- glassy Si0.46Al0.39Ta0.15O1.88: ML-r²SCAN (remark: a learned potential made the glass) predicted band gap Eg including band-tail states 3.89 eV
- glassy As10S58Sb10Se17Si5: ML-r2SCAN+D3 (remark: a learned potential made the glass) predicted bandgap without tail states 1.78 eV
- amorphous Ge26As6Se68: ML-r2SCAN+D3 (remark: a learned potential made the glass) predicted bandgap without tail states 1.75 eV
- amorphous Y55Se45 oxide: ML-r²SCAN (remark: a learned potential made the glass) predicted band gap Eg including band-tail states 3.49 eV
- amorphous Mg46Al43Ti7Si4 oxide: ML-r²SCAN (remark: a learned potential made the glass) predicted band gap Eg including band-tail states 3.49 eV
- glassy As11Si16Te73: ML-r2SCAN+D3 (remark: a learned potential made the glass) predicted bandgap without tail states 1.09 eV
- glassy Al0.55Ta0.35Mg0.1O1.8: ML-r²SCAN (remark: a learned potential made the glass) predicted band gap Eg including band-tail states 3.89 eV
- glassy Ge22Te78: ML-HSE (remark: a learned potential made the glass) predicted bandgap without tail states 1.24 eV
- amorphous Ge18Te64S18: ML-HSE (remark: a learned potential made the glass) predicted bandgap without tail states 1.47 eV
- amorphous Sb58Mg42 oxide: ML-HSE (remark: a learned potential made the glass) predicted band gap Eg including band-tail states 3.84 eV
- amorphous Ge15Sb18S67: ML-HSE (remark: a learned potential made the glass) predicted bandgap without tail states 2.72 eV
- glassy As21S43Se36: ML-HSE (remark: a learned potential made the glass) predicted bandgap without tail states 2.48 eV